Te$_5$AsS$_4$ [I4/mmm] by ML-r2SCAN+rVV10 => spectral width of the hyperbolic regime 0.332 eV
AuYSb [P4/nmm] by ML-DFT-r2SCAN => spectral width of the hyperbolic regime 0.000 eV
Ga$_3$Ge$_3$Ru$_2$ [Cmcm] by ML-DFT-r2SCAN => spectral width of the hyperbolic regime 0.000 eV
Zr11VCu4Rh4 [P4mm] by ML-DFT-r2SCAN => spectral width of the hyperbolic regime 0.000 eV
GaCo$_2$Ge$_2$ [P$\bar{3}$m1] by ML-DFT-r2SCAN => spectral width of the hyperbolic regime 0.000 eV
AgHfZr [P4/nmm] by ML-DFT-r2SCAN => spectral width of the hyperbolic regime 0.000 eV
AlZn$_5$Sc$_6$ [Cmmm] by ML-DFT-r2SCAN => spectral width of the hyperbolic regime 0.000 eV
In2Mg3As3 [P-6m2] by ML-r2SCAN+rVV10 => spectral width of the hyperbolic regime 0.034 eV
Y$_6$GeSi$_2$S$_3$ [C2/m] by ML-DFT-r2SCAN => spectral width of the hyperbolic regime 0.000 eV
Ir$_4$CuGa$_2$In$_6$Y$_8$ [P4mm] by ML-DFT-r2SCAN => spectral width of the hyperbolic regime 0.000 eV
Y4SbS3 [I4/mmm] by ML-r2SCAN+rVV10 => spectral width of the hyperbolic regime 0.000 eV
Sn$_4$NiCo [I4$_1$/amd] by ML-DFT-r2SCAN => spectral width of the hyperbolic regime 0.000 eV
Pt$_2$Rh$_9$Cr [P4/mmm] by ML-DFT-r2SCAN => spectral width of the hyperbolic regime 0.000 eV
RhScLa [P$\bar{6}$2m] by ML-DFT-r2SCAN => spectral width of the hyperbolic regime 0.000 eV
Mo$_2$WCr$_6$ [C2/m] by ML-DFT-r2SCAN => spectral width of the hyperbolic regime 0.000 eV
In$_5$PdRu$_4$ [P4/mmm] by ML-DFT-r2SCAN => spectral width of the hyperbolic regime 0.000 eV